Hg2TeF6 [P-1, triclinic] by ML-DD-RSH-CAM with spin-orbit coupling => predicted band gap 4.35 eV
RbBaZrTaO6 [Cmcm, orthorhombic] by ML-hybrid DFT (HSE06) => predicted band gap 3.75 eV